Estimated by a model fitted to DFT

compound, symmetry, case, method, remark, result
4H-SiC, -, complex of a Be atom occupying a Si site and a Ca atom occupying a C site, ML-predicted HSE06, shallow levels aren't counted, +3/+2 thermodynamic level below the CBM 3.14 eV
ceria (CeO2), Fm-3m, 1NN complex of one Ni atom in an interstitial position with Ag on the Ce sublattice, estimated HSE06, shallow levels aren't counted, E(+1/0) − E_VBM 1.41 eV